crystal & space group & system & method & remark & result \\
\hline
tetragonal Sr$_{2}$NiTiO$_{5}$ & P4/mmm & - & ML-DFT-HSE06 & - & estimated bandgap energy 2.8 eV \\
orthorhombic HfSn$_{2}$S$_{4}$ & Pnma & - & ML-r2SCANh & - & ΔE$_{f}$ -1.0 eV atom⁻¹ \\
Cu2InAlTe4 & I-4 & Ti on Al's site & ML-DFT-HSE06 & further charges may be stable & acceptor ionization energy (−/0) 0.9 eV \\
Ag3NbTeSe3 & R3m & - & ML-DFT-r2SCAN & - & high-frequency relative permittivity 5.8 \\